formula & theory & free energy of segregation to grain boundaries [eV] \\
\hline
Ta impurity in Au at T = 650 K & ML-r²SCAN & -0.16 \\
Br impurity in Al at T = 650 K & ML-r²SCAN & -1.62 \\
Se impurity in Ru at T = 600 K & ML-r²SCAN & -1.23 \\
Zr impurity in Ru at T = 550 K & ML-r²SCAN & -0.65 \\
Sc in Cu at 750 K & ML-r²SCAN & -0.79 \\
Rh impurity in Al at T = 450 K & ML-r²SCAN & -0.52 \\
I in Cu at 850 K & ML-r²SCAN & -1.26 \\
Pb impurity in Rh at T = 650 K & ML-r²SCAN & -0.87 \\
Ge in W at 900 K & ML-r²SCAN & -1.47 \\
Mg impurity in W at T = 700 K & ML-r²SCAN & -0.75 \\
Zr impurity in Mo at T = 550 K & ML-r²SCAN & -0.63 \\
Bi impurity in Cu at T = 400 K & ML-r²SCAN & -1.05 \\
Na in Au at 600 K & ML-r²SCAN & -0.24 \\
P impurity in Ti at T = 500 K & ML-r²SCAN & -0.68 \\
N impurity in Co at T = 500 K & ML-r²SCAN & -0.66 \\
Pb impurity in Ir at T = 550 K & ML-r²SCAN & -1.32 \\
Cr impurity in Pt at T = 550 K & ML-r²SCAN & 0.07 \\
S impurity in Cu at T = 750 K & ML-r²SCAN & -0.95 \\
As in Ni at 500 K & ML-r²SCAN & -0.65 \\
Te impurity in Ru at T = 500 K & ML-r²SCAN & -1.03 \\
Hg impurity in Ag at T = 750 K & ML-r²SCAN & -0.13 \\
Pd impurity in Co at T = 900 K & ML-r²SCAN & -0.31 \\
Zn impurity in Rh at T = 600 K & ML-r²SCAN & -0.24 \\
Tl in Au at 800 K & ML-r²SCAN & -0.37 \\